Properties predicted by machine learning for real and hypothetical materials (not first-principles results).

formula  space group  case  functional  remark  result
P-3m1 MgBe2N2(0001) on top of Immm K2PtS2(001)  -  -  ML-r²SCAN+rVV10 with HSE06 band edges  -  hole barrier from the film into the substrate -1.9 eV
Fm-3m GeTe(100) on top of Fd-3m MgSc2S4(110)  -  -  ML-r²SCAN+rVV10 with HSE06 band edges  -  hole barrier from the film into the substrate 2.3 eV
Mo(110) on top of LaGaO3(100) (orthorhombic perovskite type)  -  -  ML-r²SCAN+rVV10 with HSE06 band edges  -  n-SBH 1.5 eV
In2HfSe3  P21/m  -  ML-hybrid DFT (HSE06)  -  estimated Eg 0.2 eV
a-B0.64Si0.26Y0.1O1.63  -  -  ML-r²SCAN+rVV10  a learned potential made the glass  mass per unit volume 2.4 g/cm3
hexagonal Rh2V  P63/mmc  -  ML-DFT (r2SCAN)  -  bare plasma frequency ωpl 3.5 eV
monoclinic Bi2Ge2Ti3  C2/m  -  ML-r²SCAN+rVV10  -  bare plasma frequency ωpl 2.4 eV
Ge/Zn0.375Mg0.625Se on InP(110)  -  -  ML-HSE06 + spin-orbit coupling  this method failed a lab check  electron barrier from the first layer into the second layer 0.7 eV
Mn6NbW  P2/m  Mn and W on each other's sites, charge: 0  ML-DFT (r2SCAN)  -  defect formation energy E_form of a closely spaced antisite pair -0.1 eV
trigonal LiOScSe  P3m1  -  ML-r²SCAN+rVV10  -  conduction-band effective mass 1.2 m_e
hexagonal CaReTe3  P63/mmc  -  ML-hybrid DFT (HSE06)  -  estimated Eg 0.7 eV
P-3m1 CaI2(0001) with a R-3m CaCN2(01-12) overlayer  -  -  ML-r²SCAN+rVV10  this method failed a lab check  ideal work of separation 0.2 J/m²
orthorhombic Rh2S3SeSr  Cmm2  -  ML-hybrid DFT (HSE06)  -  estimated Eg 1.3 eV
ZnBe3Te4  P3m1  (11-20) surface  ML-r²SCAN+rVV10  -  E_surf 0.5 J/m²
(11-20) hexagonal B6Pd5Si surface  P6222  -  ML-DFT (r2SCAN)  -  E_surf 1.2 J/m²
tetragonal Co4GaTi3  P4/mmm  -  ML-DFT (r2SCAN)  -  bare plasma frequency ωpl 3.3 eV
IrCuGe24Si32P6  Amm2  -  ML-DFT (r2SCAN)  -  bare plasma frequency ωpl 1.0 eV
La2ZnAl  Fm-3m  -  ML-DFT (r2SCAN)  -  estimated Eg 0.0 eV
junction between GaAsSb (37.5% Sb) and GaAsSb (93.75% Sb), strained to InP0.625Sb0.375 (001)  -  -  ML-HSE06 + spin-orbit coupling  this method failed a lab check  hole barrier from the first layer into the second layer -0.1 eV
cubic AgCl6InK2  Fm-3m  -  ML-r²SCAN+rVV10  without LO-TO splitting  ω_max(Γ) 316 cm⁻¹
Li3OF  R-3c  -  ML-DFT (r2SCAN)  -  hole effective mass mh* 2.1 m_e
orthorhombic B2O3 (diboron trioxide)  Pbca  -  ML-DFT (r2SCAN)  -  conduction-band effective mass 0.8 m_e
a-Zn0.65B0.18Hf0.17O1.26  -  -  ML-r²SCAN with HSE06's shift  a learned potential made the glass; this method failed a lab check  estimated optical gap E_opt from Tauc extrapolation 3.5 eV
Rb2TiO3  Cmcm  Br on O's site  ML-r²SCAN with HSE06 band edges  further charges may be stable  (1+/0) thermodynamic transition level above the valence band edge 3.8 eV